Machine-learning estimates, not calculations

Task: estimate the ML-HSE06 result for one F atom in place of a host O atom and substitutional Li on the Hf site side by side in monoclinic HfO2 (remark: shallow levels aren't counted).
Answer: (0/-2) level measured from the valence band maximum 1.5 eV